Values estimated by a neural network for real and hypothetical materials

With ML-r2SCAN meta-GGA, we obtain for Sr$_3$Pt$_2$Cu$_4$ (#12) an estimated E$_g$ of 0.00 eV.
Calculations on a-Ge$_{41}$Se$_{37}$Te$_{22}$ with ML-r2SCAN+rVV10 (remark: a learned potential made the glass) yield a mass density (ρ) of 4.86 g/cm3.
With ML-r2SCAN with HSE06's shift, we obtain for a-As$_{43}$Pb$_{24}$Te$_{17}$Sb$_{16}$ (remark: a learned potential made the glass; this method failed a lab check) an estimated optical band gap (Tauc) of 0.54 eV.
With ML-r2SCAN+rVV10, we obtain for C9H8BrAlN3O3 (Cc) an electron effective mass of 10.3 m_e.